Crystal  Symmetry  Case  Method  Remark  Result
amorphous Hf68Al23Zr9 oxide  -  -  ML-r2SCAN+rVV10  a learned potential made the glass  mass density (ρ) 8.03 g/cm3
Ga4CuSc  Cmcm, #63  -  ML-r²SCAN  -  plasma energy ħω_p 4.70 eV
NbHfSr2O6  C2/m, #12  -  ML-HSE06  -  optical dielectric constant 4.69
Mn2SrF6  R-3, #148  -  ML-r²SCAN  -  bulk elastic modulus 25.3 GPa
amorphous Mg0.44Al0.39Si0.17O1.365  -  -  ML-r²SCAN  a learned potential made the glass  formation energy E_f -2.99 eV per atom
In2Ni9Nb  P4/mmm, #123  -  ML-r²SCAN  -  estimated band-gap energy 0.00 eV
amorphous Ge0.08As0.21Sb0.06Te0.65  -  -  ML-r2SCAN+D3  a learned potential made the glass  estimated bandgap without tail states 0.97 eV
MoAlMnTi  Amm2, #38  (100) surface  ML-r²SCAN  -  adsorption energy E_ads of H at the r2SCAN level -0.86 eV
PdRhMn2  P4/mmm, #123  -  ML-r²SCAN  -  plasma energy ħω_p 4.00 eV
Nb3Li3TeO12  R3, #146  (2-1-16) surface, from the bulk band edges  ML-r²SCAN  -  VBM depth below vacuum 8.10 eV
Hg0.5Cd0.25Mg0.25Se/In0.25Al0.75P0.4375Sb0.5625 on GaSb(110)  -  -  ML-HSE06 with spin–orbit coupling  this method failed a lab check  conduction band discontinuity ΔE_c (positive if higher in the second layer) 1.17 eV
cubic SrTiO3(100) covered by tetragonal CuAlS2(110)  -  -  ML-r2SCAN+rVV10  this method failed a lab check  interface separation energy 1.10 J m⁻²
amorphous H-B (34 at.% B, balance H, mass density 2.501 g cm⁻³)  -  -  ML-r2SCAN+rVV10  a learned potential made the glass  elastic modulus (E) 344 GPa
Pd(001) on top of MgTiO3(0001) (ilmenite type)  -  -  ML-r2SCAN+rVV10  this method failed a lab check  work of interfacial separation per unit area 1.04 J m⁻²
amorphous Sb36S64  -  -  ML-r2SCAN+rVV10  a learned potential made the glass  mass density (ρ) 3.91 g/cm3
YCu5S4  Immm  S on Cu's site, in the growth that favours it most  ML-r2SCAN with HSE06 band edges  further charges may be stable  midgap formation energy 1.66 eV